Provenance: each value below was estimated by a machine-learned model emulating the named method, and none was calculated or measured. Some random noise has been added.

Within ML-estimated HSE06, the stepwise interstitial binding energy for the Sc interstitial added to a monovacancy with three In substituted in its first shell in Si (remark: all defects neutral) comes to 1.76 eV.
This section concerns the Zr_Ge substitutional defect next to a single Y atom replacing Ge in SiGe, whose pair binding strength (energy by which the neutral pair lies below its separate neutral constituents) in ML-estimated HSE06 is about 1.0 eV.
Method: ML-estimated HSE06; property: defect binding energy (pair and separate parts all uncharged, positive means bound); structure: a pair of adjacent defects in SiGe comprising a single P atom replacing Si and substitutional Mn on the Si site; value: 1.2 eV.
Estimated pair stabilization energy (energy saved by combining two neutral defects into a neutral complex) for the Al interstitial and Fe occupying one Ge site side by side in SiGe, ordered as zinc blende (the real alloy is random) (ML-estimated HSE06): 2.43 eV.
With ML-estimated HSE06, the defect-pair binding energy (all species neutral, positive for attraction) for one Y atom in place of a host Ge atom directly beside Ni substituting for Ge in SiGe, ordered as zinc blende (the real alloy is random) is 1.1 eV.
Turning to Ca on the Si sublattice with Bi on the Si sublattice as its nearest neighbour in silicon, the ML-estimated HSE06 neutral complex binding energy amounts to 1.8 eV.
The ML-estimated HSE06 result for the neutral-state binding energy of the nearest-neighbour configuration of the B-on-Si substitution and the Ru-on-Si substitution in silicon is 0.2 eV.
In the ML-estimated HSE06 description of the nearest-neighbour configuration of the S-on-Ge substitution and Na on the Si sublattice in SiGe, the binding energy (neutral pair relative to its separate neutral parts, positive if bound) is about 3.2 eV.
For Sn occupying one Ge site and interstitial Au side by side in SiGe, ordered as zinc blende (the real alloy is random) (remark: all defects neutral), the defect-defect binding energy at the ML-estimated HSE06 level of theory is 0.1 eV.
Result for Pt at an interstitial site in the first coordination shell of substitutional Zr on the Ge site in Ge (remark: all defects neutral), ML-estimated HSE06 level, binding energy: 2.3 eV.
